ML-r²SCAN+rVV10 predicts that Nb2Se6V in C2/m has an absorption of a small sphere in water (700 to 1350 nm) of 5.43 μm²/μm³.

ML-r²SCAN shifted to the HSE06 gap gives NaDyP4O12 in P21/c an efficiency of an ideal solar cell 0.5 μm thick by direct absorption of 0.0 %.